Approximate values from a learned model for possibly hypothetical materials (not first-principles results).

a crystalline IrRu/hafnium silicate stack, interfacial oxygen 7 nm⁻² was studied in ML-r2SCAN (remark: a learned potential made the glass; this method failed a lab check), where its effective work function (EWF) equals 6.22 eV.
a Mo$_{3}$Rh/silica stack was studied in ML-r2SCAN (remark: a learned potential made the glass; this method failed a lab check), where its effective work function (EWF) equals 4.20 eV.
an IrMo/hafnium oxide stack, interfacial oxygen 2 nm⁻² was studied in ML-r2SCAN (remark: a learned potential made the glass; this method failed a lab check), where its effective work function (EWF) equals 4.47 eV.
Within ML-r2SCAN, a Nb$_{3}$Ti/hafnium oxide stack, interfacial oxygen 2 nm⁻² (remark: a learned potential made the glass; this method failed a lab check) is found to have an effective work function (EWF) of 3.76 eV.
a largely disordered Zr$_{3}$Ti/alumina stack, interfacial oxygen 7 nm⁻² was studied in ML-r2SCAN (remark: a learned potential made the glass; this method failed a lab check), where its effective work function (EWF) equals 3.42 eV.
a Ta$_{3}$Sc/silica stack was studied in ML-r2SCAN (remark: a learned potential made the glass; this method failed a lab check), where its effective work function (EWF) equals 3.57 eV.
Within ML-r2SCAN, crystalline W3Ru on amorphous ZrO2 (remark: a learned potential made the glass; this method failed a lab check) is found to have an effective work function (EWF) of 4.12 eV.
Within ML-r2SCAN, largely disordered CaMg on amorphous Al2O3 with 2 O/nm² between them (remark: a learned potential made the glass; this method failed a lab check) is found to have an effective work function (EWF) of 3.13 eV.
a crystalline Cr$_{3}$Rh/alumina stack, interfacial oxygen 4.5 nm⁻² was studied in ML-r2SCAN (remark: a learned potential made the glass; this method failed a lab check), where its effective work function (EWF) equals 4.86 eV.
an In$_{3}$Pt/zirconia stack was studied in ML-r2SCAN (remark: a learned potential made the glass; this method failed a lab check), where its effective work function (EWF) equals 4.00 eV.
an Au$_{3}$Ti/alumina stack was studied in ML-r2SCAN (remark: a learned potential made the glass; this method failed a lab check), where its effective work function (EWF) equals 4.35 eV.
a Cr$_{3}$Mo/hafnium oxide stack, interfacial oxygen 7 nm⁻² was studied in ML-r2SCAN (remark: a learned potential made the glass; this method failed a lab check), where its effective work function (EWF) equals 4.43 eV.
a crystalline TaZr/alumina stack, interfacial oxygen 7 nm⁻² was studied in ML-r2SCAN (remark: a learned potential made the glass; this method failed a lab check), where its effective work function (EWF) equals 3.48 eV.
Within ML-r2SCAN, a Pd$_{3}$Ca/silica stack (remark: a learned potential made the glass; this method failed a lab check) is found to have an effective work function (EWF) of 3.59 eV.
Pt3Ni on amorphous SiO2 was studied in ML-r2SCAN (remark: a learned potential made the glass; this method failed a lab check), where its effective work function (EWF) equals 5.01 eV.
a crystalline Hf$_{3}$TaN$_{4}$/alumina stack, interfacial oxygen 4.5 nm⁻² was studied in ML-r2SCAN (remark: a learned potential made the glass; this method failed a lab check), where its effective work function (EWF) equals 4.22 eV.
Within ML-r2SCAN, a crystalline TaZrN$_{2}$/alumina stack (remark: a learned potential made the glass; this method failed a lab check) is found to have an effective work function (EWF) of 4.53 eV.
a largely disordered Tc$_{3}$Pt/alumina stack was studied in ML-r2SCAN (remark: a learned potential made the glass; this method failed a lab check), where its effective work function (EWF) equals 4.64 eV.
Within ML-r2SCAN, a Re$_{3}$Hf/silica stack (remark: a learned potential made the glass; this method failed a lab check) is found to have an effective work function (EWF) of 3.94 eV.
BeSi on amorphous ZrO2 was studied in ML-r2SCAN (remark: a learned potential made the glass; this method failed a lab check), where its effective work function (EWF) equals 3.73 eV.
Within ML-r2SCAN, a Ta$_{3}$Ca/alumina stack (remark: a learned potential made the glass; this method failed a lab check) is found to have an effective work function (EWF) of 3.28 eV.
a Sn$_{3}$Zr/hafnium oxide stack was studied in ML-r2SCAN (remark: a learned potential made the glass; this method failed a lab check), where its effective work function (EWF) equals 4.01 eV.
an IrMo/zirconia stack was studied in ML-r2SCAN (remark: a learned potential made the glass; this method failed a lab check), where its effective work function (EWF) equals 4.33 eV.
Within ML-r2SCAN, a barium monosilicide/silica stack (remark: a learned potential made the glass; this method failed a lab check) is found to have an effective work function (EWF) of 2.82 eV.